Learned estimates of DFT results for real and hypothetical materials (not simulated directly):

formula  theory  remark  electron barrier [eV]
amorphous Sb0.9Nb0.1O2.5/indium phosphide heterojunction  ML-r2SCAN with hybrid band edges  a learned potential made the glass; this method failed a lab check  0.20
amorphous Hf2La2O7/indium phosphide heterojunction  ML-r2SCAN with hybrid band edges  a learned potential made the glass; this method failed a lab check  2.66
amorphous B0.6La0.4O0.91N0.39/1L-MoSe2 heterojunction  ML-r2SCAN with hybrid band edges  a learned potential made the glass; this method failed a lab check  2.72
amorphous TaYO4/1L-MoTe2 heterojunction  ML-r2SCAN with hybrid band edges  a learned potential made the glass; this method failed a lab check  1.62
amorphous Si0.1Ge0.9O2/1L-MoS2 heterojunction  ML-r2SCAN with hybrid band edges  a learned potential made the glass; this method failed a lab check  0.99
amorphous Hf0.6Si0.4O1.22N0.52/1L-WS2 heterojunction  ML-r2SCAN with hybrid band edges  a learned potential made the glass; this method failed a lab check  1.61
amorphous Si0.6Hf0.4O1.71N0.19 on InAlAs2  ML-r2SCAN with hybrid band edges  a learned potential made the glass; this method failed a lab check  2.51
amorphous Ge0.4Ti0.6O2/silicon heterojunction  ML-r2SCAN with hybrid band edges  a learned potential made the glass; this method failed a lab check  0.63